Surrogate-model predictions for materials that may not exist (not calculations):

We ran ML-HSE on Gd2TeO6 in No. 136 and found that its estimated band-gap energy is 4.71 eV.

When Th2CuAgGeSb in No. 62 is calculated with ML-r²SCAN, the rigidity modulus is 50 GPa.

We ran ML-r²SCAN with HSE06 band edges on Pt on In's site in PrInO3 in Pnma (remark: further charges may be stable; 4f levels left out) and found that its acceptor ionization energy (0/1−) is 3.37 eV.

We ran ML-HSE on the (10-11) surface of Ba3Fe4O9 in R32 (from the bulk band edges) and found that its ionization potential (IP) is 5.50 eV.

When Ti4Sc2Nb2Mo in No. 71 is calculated with ML-r²SCAN, the bulk modulus is 110 GPa.

When an aluminum atom occupying a selenium lattice site (Al_Se) in SiSeS in No. 65 (at the chemical potential limit most favorable to the defect) is calculated with ML-r²SCAN+rVV10 with HSE06 band edges (remark: further charges may be stable), the formation energy ΔEf with the Fermi level at the center of the bandgap is 3.03 eV.

We ran ML-r²SCAN+rVV10 on dilute-limit Ge incorporation in Sb (antimony) in No. 166 and found that its enthalpy of solution from the pure element is 0.27 eV.

We ran ML-RPBE on the (100) surface of LaMg in Pm-3m and found that its CO adsorption energy (RPBE) is -2.39 eV.

We ran ML-r²SCAN on the Ni host with Mn solute at T = 650 K and found that its grain boundary segregation free energy is -0.21 eV.

When GeO (germanium monoxide) in No. 186 is calculated with ML-r²SCAN+rVV10, the rigidity modulus is 20.5 GPa.

When Zr2Ni2Bi2P in No. 65 is calculated with ML-r²SCAN, the rigidity modulus is 36.5 GPa.

When a dilute Bi solute in Pt in P63/mmc is calculated with ML-r²SCAN, the enthalpy of solution from the pure element is 0.39 eV.

When a-La0.35Nb0.34Ti0.31O1.995 is calculated with ML-r²SCAN+rVV10 (remark: a learned potential made the glass), the volumetric mass density is 5.11 g/cm3.

When Y4HfN5 in No. 87 is calculated with ML-r²SCAN, quasi-harmonic to first order, the average linear CTE at 300 K (r2SCAN) is 7.7 ppm/K.

When the (-131) surface of Hf32O15N32 in P1 (from the bulk band edges) is calculated with ML-r²SCAN, the ionization potential (IP) is 4.39 eV.

We ran ML-r²SCAN+U+rVV10 on RbCuVCl6 in No. 5 and found that its valence-band hole effective mass is 11.8 m_e.